BaCu4Al8 (space group I4/mmm) by ML-r2SCAN -> predicted band-gap energy 0.00 eV
amorphous Si64Cu23La13 oxide by an ML model of a learned potential -> ρ 3.09 g/cm³
Al3 O6 Y1 (space group #15), (10$\bar{1}$) surface by ML-r2SCAN -> ionization potential (IP) 6.89 eV
ML MoSe$_{2}$ channel with an a-Ti$_{0.9}$N$_{0.1}$O$_{2.05}$ dielectric by ML-r²SCAN with hybrid band edges (remark: a learned potential made the glass; this method failed a lab check) -> CBM of Ti$_{0.9}$N$_{0.1}$O$_{2.05}$ relative to MoSe$_{2}$ -0.12 eV
Zn3(SbO4)2·4H2O (space group P-1), at 300 K by ML-r2SCAN -> lattice contribution to thermal conductivity in the isotopically pure limit 4.1 W/m·K
Co1 Hf5 Ni4 (space group #123) by ML-r2SCAN -> plasma energy 4.52 eV
Ge1 O6 Rb2 Te1 (space group #74) by ML-PBEsol -> bulk modulus 126 GPa
Al4 Cu1 Zn1 (space group #141), (100) surface by an ML model of the study of adsorption in HSE06 (starting from r²SCAN's structures) -> HSE06 ΔE$_{ads}$(S) -1.77 eV